Surrogate-model predictions

formula, theory, separation work [J m⁻²]
film of Tm(10-10) on ZrS(001), ML-r²SCAN+rVV10, 1.86